Estimated by a model fitted to DFT

1. wurtzite GaN, nearest-neighbor pair of an Y atom occupying a Ga site and C replacing a Ga atom: estimated HSE06 binding energy (positive if they attract) (C_Ga(+2) + Y_Ga(0) → C_Ga–Y_Ga(+2)) 0.79 eV
2. monoclinic HfO2 (P21/c), Br in place of one O atom next to a Mn_i interstitial: ML-HSE06 equilibrium binding energy at the host's own trapped hole's level -2.27 eV
3. Al2O3 (R-3c), iodine migration by the interstitial mechanism, corundum, charge -1: surrogate HSE06 rate-limiting migration barrier 1.53 eV
4. 4H-SiC, nearest-neighbour configuration of C at an interstitial site and Se substituting for Si: estimated HSE06 binding energy (positive if they attract) (Se_Si(+2) + C_i(0) → Se_Si–C_i(+2)) 0.28 eV
5. diamond cubic Si, nearest-neighbor pair of an extra, interstitial carbon atom and interstitial beryllium: estimated HSE06 binding energy (positive if they attract) (between neutral defects) 2.11 eV
6. bixbyite In2O3, Sn interstitial, q = +2: surrogate HSE06 migration barrier 1.33 eV
7. ZrO2 (P21/c), Zn_Zr–V_Zr pair [-6], monoclinic: ML-predicted r2SCAN migration barrier 2.1 eV
8. BN (F-43m), migration of interstitial potassium, zinc-blende, charge +1: ML-estimated r2SCAN migration barrier 1.85 eV
9. anatase TiO2 (I41/amd), V_Ti-V_Ti pair: surrogate HSE06 binding energy (positive if they attract) (between neutral defects) 0.9 eV
10. tetragonal SrTiO3, Al_Ti-Cu_Sr pair: ML-HSE06 E_B (neutral) 0.51 eV
11. zinc telluride (ZnTe), vanadium diffusing interstitially, q = +2: ML-estimated r2SCAN meta-GGA migration barrier 1.24 eV
12. La2O3, Br_O with a neighbouring V_O [-1], hexagonal: estimated r2SCAN migration barrier 2.78 eV
13. wurtzite AlN (P63mc), first-neighbour pair formed by the Al interstitial and Sr at a site normally held by Al: ML-estimated HSE06 association energy for Sr_Al(-1) + Al_i(-1) → Sr_Al–Al_i(-2) 0.38 eV
14. α-quartz SiO2, Ge on Si's site next to P on O's site: surrogate HSE06 (remark: shallow levels aren't counted) thermodynamic +1/0 level above the valence band 2.9 eV
15. ZnO (P63mc), Zn-site K with an adjacent Zn vacancy [-3], wurtzite: ML-estimated r2SCAN migration enthalpy 1.5 eV
16. hafnon, HfSiO4, Mg_Hf-Cl_i complex: ML-predicted HSE06 energy released by the reaction Mg_Hf(-2) + Cl_i(-1) → Mg_Hf–Cl_i(-3) -0.14 eV